| Formula | Theory | Remark | Static dielectric constant |
|---|---|---|---|
| amorphous Nb64Hf36 oxide | ML-r²SCAN | a learned potential made the glass | 20.5 |
| a-Si–Sr–Y–O–N (21.4 at.% Si, 15.6 at.% Sr, 4.1 at.% Y, 47.7 at.% O and 11.2 at.% N) | ML-r²SCAN | a learned potential made the glass | 10.4 |
| amorphous La56Ta29Al15 oxide | ML-r²SCAN | a learned potential made the glass | 21.0 |
| a-ZrSiS (atomic ratio Zr:Si:S = 34:35:31) | ML-r²SCAN | a learned potential made the glass | 18.8 |
| a-Si–Al–B–Zn–O (13.4 at.% Si, 13.1 at.% Al, 6.5 at.% B, 5.4 at.% Zn and 61.6 at.% O) | ML-r²SCAN | a learned potential made the glass | 5.97 |
| a-Zn37Hf8.7O54.3 | ML-r²SCAN | a learned potential made the glass | 14.5 |
| a-Hf–Ca–O (20.3 at.% Hf, 19.5 at.% Ca and 60.2 at.% O) | ML-r²SCAN | a learned potential made the glass | 15.8 |
| a-Si–Y–O–N (25.7 at.% Si, 13.3 at.% Y, 40.3 at.% O and 20.7 at.% N) | ML-r²SCAN | a learned potential made the glass | 10.7 |
| a-Al–Hf–Sc–O (15.9 at.% Al, 11 at.% Hf, 11 at.% Sc and 62.2 at.% O) | ML-r²SCAN | a learned potential made the glass | 15.0 |
| a-GeSbTeS (atomic ratio Ge:Sb:Te:S = 32:24:8:36) | ML-r²SCAN | a learned potential made the glass | 23.2 |
| a-Si–Ba–Nb–Sr–O–N (21 at.% Si, 7.9 at.% Ba, 6.4 at.% Nb, 2.3 at.% Sr, 51.2 at.% O and 11.2 at.% N) | ML-r²SCAN | a learned potential made the glass | 10.3 |
| a-Ta–Sc–Y–Si–O (22.9 at.% Ta, 4 at.% Sc, 2.4 at.% Y, 1.2 at.% Si and 69.4 at.% O) | ML-r²SCAN | a learned potential made the glass | 17.8 |
| a-Si–Al–Y–O–N (29.5 at.% Si, 10.5 at.% Al, 2.1 at.% Y, 17.9 at.% O and 40 at.% N) | ML-r²SCAN | a learned potential made the glass | 8.9 |
| a-Zr–Nb–La–Ca–O (11.1 at.% Zr, 10.7 at.% Nb, 6.9 at.% La, 5.9 at.% Ca and 65.3 at.% O) | ML-r²SCAN | a learned potential made the glass | 21.8 |
| amorphous Ge31Ga25As10Se34 | ML-r²SCAN | a learned potential made the glass | 17.1 |
| amorphous Zn58Al20Lu14W8 oxide | ML-r²SCAN | a learned potential made the glass | 13.0 |
| a-Si–Al–O–N (23 at.% Si, 17.4 at.% Al, 34.6 at.% O and 25 at.% N) | ML-r²SCAN | a learned potential made the glass | 7.7 |
| a-La–Zr–Ba–Ge–O (17.7 at.% La, 14.3 at.% Zr, 4.1 at.% Ba, 1.5 at.% Ge and 62.3 at.% O) | ML-r²SCAN | a learned potential made the glass | 22.4 |
| amorphous Fe64Co29P7 oxide | ML-r²SCAN | a learned potential made the glass | 13.2 |
| a-Si–Al–B–Ti–O (20.9 at.% Si, 6.7 at.% Al, 5.7 at.% B, 2.1 at.% Ti and 64.6 at.% O) | ML-r²SCAN | a learned potential made the glass | 4.59 |
| amorphous Sr64Al36 oxide | ML-r²SCAN | a learned potential made the glass | 11.8 |
| amorphous Zr44Hf40Al16 oxynitride with 16% N | ML-r²SCAN | a learned potential made the glass | 21.6 |
| a-Nb–Al–O–N (28.7 at.% Nb, 1.2 at.% Al, 63.1 at.% O and 7 at.% N) | ML-r²SCAN | a learned potential made the glass | 25.5 |
| a-Bi31.9Sr10.1O58 | ML-r²SCAN | a learned potential made the glass | 19.3 |
| amorphous La/Sr-doped SiO2 (7 cation % La and 7 cation % Sr) | ML-r²SCAN | a learned potential made the glass | 5.59 |
| a-La–Zn–Si–O (27.1 at.% La, 11.7 at.% Zn, 2.9 at.% Si and 58.2 at.% O) | ML-r²SCAN | a learned potential made the glass | 22.1 |
| a-InGeSbSe (atomic ratio In:Ge:Sb:Se = 22:23:9:46) | ML-r²SCAN | a learned potential made the glass | 26.3 |
| a-Si29.1Sr6.4O64.5 | ML-r²SCAN | a learned potential made the glass | 5.68 |
| a-Se3S | ML-r²SCAN | a learned potential made the glass | 6.94 |
| a-AsTeSe (atomic ratio As:Te:Se = 16:46:38) | ML-r²SCAN | a learned potential made the glass | 22.7 |
| a-Y–Ti–O (24.3 at.% Y, 13.1 at.% Ti and 62.6 at.% O) | ML-r²SCAN | a learned potential made the glass | 21.2 |
| amorphous Sc66C34 at 2.223 g/cm³ | ML-r²SCAN | a learned potential made the glass | 16.8 |